Estimates, from a fitted model

Columns: ML-estimated band-gap energy [eV]; ML-estimated average volume per atom [Å³/atom]; ML-estimated thermal conductivity k [W/(m K)]
EuBa2P2: 1.0 33.1 1.32
Pb3Se4O11: 4.1 15.87 1.18
hexagonal CoAg6S4 (space group P63mc, No. 186): 1.1 18.99 0.367
DyTeBr: 2.0 33.9 1.57
Tl8SiSe6: 1.1 29.4 0.349
CdV2O5.94S0.06: 2.4 12.05 3.16
Rb2W0.03Mo0.97O4: 4.8 20.2 1.32
PtSe: 0.76 20.7 11.3
Y4Ge3Se6O6: 2.3 19.94 2.17
Cs3.99K0.01FeO3: 1.9 27.0 0.83
Ba2Zr2MoN6: 1.7 16.01 3.00
Cs0.08I6NaRb1.92Y: 3.7 43.9 0.480
NaI0.9Cl0.1: 5.7 33.0 1.18
Li2Cd0.9Co0.1SnS4: 2.6 22.5 3.00
Ag0.3Na0.7AlS2: 3.4 22.4 1.08
BaYCuS3: 2.4 23.0 1.41